# Predictions of a model fitted to DFT for real and hypothetical materials

Ni(111) on Mo2C(110) (ζ-Fe2N structure)
functional: ML-r²SCAN+rVV10
remark: this method failed a lab check
work of separation: 4.20 J/m²

Al₅VC₅ (space group P1̄, #2)
functional: ML-r²SCAN
resistivity at 300 K: 74 μΩ cm

La₂Al₂Ge₃ (space group C2/m, #12)
functional: ML-r²SCAN
bulk modulus: 68 GPa

a-SiMgO₃/GaN heterojunction
functional: ML-r²SCAN with hybrid band edges
remark: a learned potential made the glass; this method failed a lab check
electron barrier: 3.01 eV

ordered Ga₀.₂₅Al₀.₇₅Sb (space group P4̄3m, #215), Si at the Ga position (Si_{Ga}), growth conditions most conducive to defect formation
functional: ML-r²SCAN+rVV10 with HSE06 band edges
remark: further charges may be stable
formation energy with Fermi level in mid gap: 0.65 eV

BaO₂H₂(011) with a MoN(112̄0) overlayer
functional: ML-r²SCAN+rVV10 with HSE06 band edges
remark: this method failed a lab check
electron barrier: 1.96 eV

ordered Rb₀.₅Na₀.₅Sc₂AgO₄ (space group P1, #1)
functional: ML-r²SCAN
static dielectric constant: 15.2

Sr₅Ga₂N₄ (space group Cmce, #64), (001) slab
functional: ML-r²SCAN
work function: 2.47 eV